Formula, Symmetry, System, Method, Remark, Result
Ge32Te48Se20 glass, -, -, ML-r2SCAN+rVV10, a learned potential made the glass, mean coordination 2.7
VGa2ScO6, R3, at 300 K, ML-r2SCAN+U, -, four-phonon scattering as a percentage of all scattering of heat-carrying phonons 6.1